Approximate values from a learned model for known or invented materials (not simulated directly):

Ir7Sn2 [C2/m, No. 12] was studied in ML-r2SCAN, where its bare Drude plasma energy equals 3.14 eV.